Surrogate-model predictions

According to ML-HSE06, Mo migration by the vacancy mechanism in GeO2 [P42/mnm] (rutile, on Ge's site, paired with a vacancy of Ge, charge -2) has a migration barrier of 3.39 eV. At the ML-predicted HSE06 level, La on Zr's site next to interstitial O in HfZrO4 [Pc] (an ordered alloy) shows a complex binding energy (isolated defects minus complex) for neutral defects of 0.8 eV. At the estimated HSE06 level, the Si-Na pair (Si$_{\mathrm{Ga}}$–Na$_{\mathrm{Ga}}$) in gallium nitride (GaN) (remark: shallow levels aren't counted) shows a (0/−) charge transition level above the VBM of 0.8 eV. According to ML-estimated HSE06, the Sr-C pair (Sr$_{\mathrm{Si}}$–C$_{\mathrm{N}}$) in β-silicon nitride [#176] has a complex binding energy (isolated defects minus complex) for C$_{\mathrm{N}}^{+}$ + Sr$_{\mathrm{Si}}^{2+}$ -> (C$_{\mathrm{N}}$–Sr$_{\mathrm{Si}}$)$^{3+}$ of 2.13 eV.